Q: What does ML-HSE06 give for HgSe (mercury selenide) (space group R3m)?
A: The optical permittivity ε_opt is 9.8.

Q: What does ML-HSE06, on the structure from r²SCAN+rVV10 give for NaSnSb (space group P6_3mc)?
A: The ε∞ (HSE06) is 11.7.

Q: What does ML-r²SCAN give for KPO4 (space group C2/c)?
A: The optical permittivity ε_opt is 2.20.

Q: What does ML-r²SCAN+U and HSE06 give for FeNbSbO6 (space group P42nm)?
A: The optical permittivity ε_opt is 4.84.

Task: estimate the ML-r²SCAN result for K9Cd5TlTe5 (space group I-4).
Answer: r2SCAN electronic dielectric constant 6.36

Task: estimate the ML-r²SCAN result for NaMg4Ag3P4O16 (space group P-1).
Answer: r2SCAN electronic dielectric constant 2.99

Task: estimate the ML-r²SCAN result for InCr5S8 (space group P1).
Answer: optical permittivity ε_opt 10.5

Q: What does ML-r²SCAN give for SrScCuTe3 (space group Cmcm)?
A: The r2SCAN electronic dielectric constant is 9.8.

Q: What does ML-r²SCAN give for CdZnGaAsS2 (space group R-3m)?
A: The r2SCAN electronic dielectric constant is 7.18.

Q: What does ML-r²SCAN give for AlSnF7 (space group P-4m2)?
A: The r2SCAN electronic dielectric constant is 2.12.

Task: estimate the ML-HSE06 result for Al2Sn(GaO3)2F2 (space group Pna2_1).
Answer: optical permittivity ε_opt 3.03

Task: estimate the ML-r²SCAN result for AgZnPS4 (space group P2_12_12_1).
Answer: optical permittivity ε_opt 5.53